Estimates for ideal, clean interfaces

ML-predicted r²SCAN+rVV10 gives TaRu(110) (P4/mmm)/TaAs(001) (I4_1md) a work of separation of 5.3 J m-2. ML-predicted r²SCAN+rVV10 gives Ni(001) on top of WO3(001) (remark: this method failed a lab check: a work of adhesion's change between two substrates) a work of separation of 1.2 J m-2. ML-predicted r²SCAN+rVV10 gives Im-3m Na(100) on P4/nmm BaHI(001) (remark: this method failed a lab check: work of separation) a work of separation of 0.2 J m-2. ML-predicted r²SCAN+rVV10 predicts that Ni2Si(100) (Pnma)/C(110) (Fd-3m) (remark: this method failed a lab check: work of separation) has a work of separation of 4.2 J m-2.